crystal & space group & theory & largest ωLO among the polar modes [1/cm] \\
\hline
NaBaAs & P-6m2, #187 & ML-r2SCAN+rVV10 and r2SCAN & 206 \\
Zn2TiTeN2 & Cmc21, #36 & ML-r²SCAN & 771 \\
BaSb2O4 & C2, #5 & ML-r2SCAN+rVV10 and r2SCAN & 744 \\
Pd3V2O8 & C2, #5 & ML-r²SCAN & 922 \\
Rb2CdSb(SH)S3 & P-1, #2 & ML-r2SCAN and r2SCAN+rVV10 & 2370 \\
Li2Ca3MgTi3Hg3Se14 & Pnma, #62 & ML-r2SCAN and r2SCAN+rVV10 & 381 \\
Cs2KNaS2 & C2/c & ML-r2SCAN+rVV10 and r2SCAN & 258 \\
Ba16ZnGa18H10 & P1 & ML-r²SCAN & 1008 \\
Dy3AgSiS7 & P63, #173 & ML-r²SCAN & 568 \\
Sr4Te3S & P2/c & ML-r2SCAN+rVV10 and r2SCAN & 225 \\
AlCd3Sb4Br3O10 & P212121, #19 & ML-r²SCAN & 871 \\
Ra2CaWO6 & R-3, #148 & ML-r²SCAN & 718 \\